Crystal, Theory, Remark, Work of separation [J/m²]
Ti (0001) deposited on ZnGa₂O₄ (110), ML-r²SCAN+rVV10, this method failed a lab check, 4.04